Surrogate-model predictions

compound  theory  remark  work of separation W_sep [J/m²]
Gd2BiO2(001) grown on SrHg(100)  ML-estimated r2SCAN+rVV10  -  2.6
Fm-3m Pd(100) on R-3m KDyS2(10-14)  ML-estimated r2SCAN+rVV10  this method failed a lab check: work of separation  1.7
Fe(110) grown on Y2BiO2(103)  ML-estimated r2SCAN+rVV10  -  2.2
ScB2(11-20) grown on Ca4Bi2O(001)  ML-estimated r2SCAN+rVV10  this method failed a lab check: work of separation  1.2
Ag3Sn(001) grown on ZnTe(100)  ML-estimated r2SCAN+rVV10  this method failed a lab check: work of separation  0.7
MnPd(001) grown on YPt3(100)  ML-estimated r2SCAN+rVV10  -  5.2
La2BiO2(101) grown on Cu3AsS4(010)  ML-estimated r2SCAN+rVV10  this method failed a lab check: work of separation  1.4
P42/nmc Nb4O5(100) on Pm-3m Pd3Sn(100)  ML-estimated r2SCAN+rVV10  -  3.4
Pm-3m Ni3Ge(111) on Pm-3m HfIr3(111)  ML-estimated r2SCAN+rVV10  -  4.4
Ir(001) coating on PtSi(011)  ML-estimated r2SCAN+rVV10  this method has passed no lab check, and failed one on pairs that react  4.4
Fm-3m LuS(100) on Fd-3m YNi2(100)  ML-estimated r2SCAN+rVV10  -  1.9
Nb(110) grown on LaOCl(001)  ML-estimated r2SCAN+rVV10  this method failed a lab check: work of separation  0.7
Al(111) grown on Ta3B2(110)  ML-estimated r2SCAN+rVV10  -  4.2
Ti3O(0001) grown on Ti2InN(0001)  ML-estimated r2SCAN+rVV10  -  4.5
orthorhombic SrZrO3(001) grown on NaLuS2(10-14)  ML-estimated r2SCAN+rVV10  -  0.8
Fm-3m TaN(100) on Fm-3m LiCl(100)  ML-estimated r2SCAN+rVV10  this method failed a lab check: work of separation  0.7
Cmcm FeAl6(111) on I4/mmm WSi2(001)  ML-estimated r2SCAN+rVV10  -  2.6
Ta3B2(110) grown on MoP(10-11)  ML-estimated r2SCAN+rVV10  -  5.1
YPt2(110) grown on Bi2In4S9(100)  ML-estimated r2SCAN+rVV10  this method failed a lab check: work of separation  1.2
Pnnm FeAs2(101) on Fm-3m NaCl(100)  ML-estimated r2SCAN+rVV10  -  0.3
LuPd(100) grown on Ti5Si4(001)  ML-estimated r2SCAN+rVV10  -  3.3
ZrPtGe(001) grown on InGaO3(10-10)  ML-estimated r2SCAN+rVV10  this method failed a lab check: work of separation  2
NbSi2(10-10) grown on Be(10-11)  ML-estimated r2SCAN+rVV10  -  2.7
Cmcm YSi(111) on Fm-3m CaF2(111)  ML-estimated r2SCAN+rVV10  this method failed a lab check: work of separation  0.7